ZrMo2 on CdS(000-1) was studied in ML-r2SCAN with HSE06 band edges (remark: this method failed a lab check), where its Schottky barrier to the conduction band equals 0.33 eV. Within ML-HSE06 + spin-orbit coupling, the junction between InGaAs (75% In) and AlGaSb (6.25% Al) grown on Zn0.625Cd0.375Se(001) (remark: this method failed a lab check) is found to have an electron barrier from In0.75Ga0.25As into Al0.0625Ga0.9375Sb of 0.93 eV. The (100) surface of Pt2IrSi (Pnma) was studied in ML-r²SCAN, where its work function Φ equals 5.14 eV. Ca5Ga6Sb6 (Im-3m, No. 229) was studied in ML-r²SCAN, where its shear modulus G equals 21.0 GPa. A (010) slab of LaAlAs2 (P2_1/c, No. 14) (from the bulk band edges) was studied in ML-r2SCAN+rVV10, where its ionization energy equals 4.22 eV. Within ML-r2SCAN+rVV10, BaTiO3 (110) (P4mm) with a Pd7Se4 (010) (P2_12_12) overlayer (remark: this method failed a lab check) is found to have a W_sep of 1.05 J/m^2. A (301) slab of La2Zn3P4 (P2_1/m, No. 11) (from the bulk band edges) was studied in ML-HSE06, where its ionization energy equals 4.21 eV. Within ML-r2SCAN+rVV10 with HSE06 band edges, the V6Si5 (010) (Ibam)/Zr3GeO8 (101) (I-42m) interface (remark: this method failed a lab check) is found to have a Schottky barrier to the conduction band of 1.57 eV. Within ML-r2SCAN with hybrid band edges, a-Y0.6Lu0.4O1.5 on GaN (remark: a learned potential made the glass; this method failed a lab check) is found to have an electron barrier from GaN into Y0.6Lu0.4O1.5 of 1.32 eV. the junction between β-AlGaO3 and β-Al0.25In0.25Ga1.5O3 grown on β-In0.25Ga1.75O3(−201) was studied in an ML model of a dielectric-dependent hybrid + spin-orbit coupling (remark: this method failed a lab check), where its hole barrier from β-AlGaO3 into β-Al0.25In0.25Ga1.5O3 equals -0.21 eV. Within ML-r2SCAN+rVV10, TmCuP2Se6 (P-31c, No. 163) (remark: without LO-TO splitting) is found to have a top zone-centre optical mode of 464 1/cm. Within ML-r2SCAN+U, a (20-1) slab of Sc2GaFeO6 (C2/m, No. 12) is found to have a surface energy σ of 1.09 J/m^2.